Estimates for ideal, clean interfaces

Compound  Method  Work of interfacial separation [J/m2]
P63/mmc Os(10-10) on Pnma Pt2Ge3(100)  surrogate r2SCAN+rVV10  3.7